Machine-learning estimates, not calculations

rhombohedral PtTe(0001)/cubic Mo3Ga(111) interface by surrogate r2SCAN+rVV10 → work of separation 2.49 J m⁻²
cubic niobium nitride (100)/B27-TiB(001) interface by surrogate r2SCAN+rVV10 → work of separation 4.91 J m⁻²
rhombohedral cadmium chloride (0001)/hexagonal gallium nitride (0001)A interface by surrogate r2SCAN+rVV10 → work of separation 0.46 J m⁻²
titanium aluminide (101) coating on calcium titanate (100) (orthorhombic perovskite structure) by surrogate r2SCAN+rVV10 (remark: this method failed a lab check: a work of adhesion's change between two substrates) → work of separation 1.88 J m⁻²
titanium dioxide (100) (P4_2/mnm)/monoclinic lanthanum niobate (010) interface by surrogate r2SCAN+rVV10 → work of separation 0.69 J m⁻²
C15 PrMg2(111)/MAX-phase V2GaC(0001) interface by surrogate r2SCAN+rVV10 → work of separation 2.87 J m⁻²
Ta(110) on SrVO3(110) (cubic perovskite structure) by surrogate r2SCAN+rVV10 (remark: this method has passed no lab check, and failed one on pairs that react) → work of separation 2.75 J m⁻²
rhombohedral RbErO2(0001)/rhombohedral Ba2NF(0001) interface by surrogate r2SCAN+rVV10 → work of separation 0.17 J m⁻²
NaCl-type ThGe(100)/tetragonal BaNb4O6(001) interface by surrogate r2SCAN+rVV10 → work of separation 2.03 J m⁻²
cubic ScPt(110)/monoclinic zirconium trisulfide (001) interface by surrogate r2SCAN+rVV10 (remark: this method failed a lab check: work of separation) → work of separation 1.52 J m⁻²
lead(001) coating on yttrium diboride (10−11) (aluminium diboride structure) by surrogate r2SCAN+rVV10 (remark: this method has passed no lab check, and failed one on pairs that react) → work of separation 1.43 J m⁻²
cubic calcium(111)/hexagonal scandium monotelluride (10-10) interface by surrogate r2SCAN+rVV10 → work of separation 0.9 J m⁻²
Pbcn Mo2C(101) on F-43m BeS(111)A by surrogate r2SCAN+rVV10 (remark: this method failed a lab check: work of separation) → work of separation 2.25 J m⁻²
orthorhombic divanadium carbide (110)/cubic Cu3Au(100) interface by surrogate r2SCAN+rVV10 → work of separation 3.95 J m⁻²
Pm-3m NdB6(111) on P4/mmm TiAl(001) by surrogate r2SCAN+rVV10 → work of separation 3.4 J m⁻²
tetragonal tantalum dioxide (100)/hcp erbium(10-10) interface by surrogate r2SCAN+rVV10 → work of separation 3.09 J m⁻²